These notes report only estimates from a machine-learned model of what the named methods would give, not calculations or measurements. Some random noise has been added.

Based on ML-HSE06, the E_b for neutral defects (positive = bound) for interstitial Ru adjacent to substitutional In in elemental silicon-I is estimated at 1.3 eV.
The short answer is that the ML-HSE06 binding energy for neutral pair from neutral constituents (positive means attraction) for interstitial B next to interstitial Nb in Si2N2O (Cmc21) is about 3.38 eV.
Note that the ML-HSE06 pair binding energy (positive if bound) for neutral defects for a pair made of a substitutional S atom and Pt in an interstitial position (S_Si–Pt_i) in diamond cubic silicon is about 1.4 eV.
Our ML-r²SCAN+rVV10 estimate of the relaxed interfacial work of separation for Sn(100) bonded to HfGeO4(001) with 2.1e14 S atoms per square centimetre in between (remark: this method failed a lab check: a work of adhesion's change between two substrates) is 0.3 J m-2.
In the ML-HSE06 description of Ag on Si's site next to Sb on Si's site in diamond cubic Si (Fd-3m), the binding energy of the complex for neutral defects (> 0 is attractive) is about 1.4 eV.
For a system consisting of F replacing Ge neighboring Ag replacing Ge in zinc-blende Si₀.₅Ge₀.₅ (an ordered alloy), the ML-HSE06 association energy (neutral pair from neutral constituents, positive if bound) is about 1.9 eV.
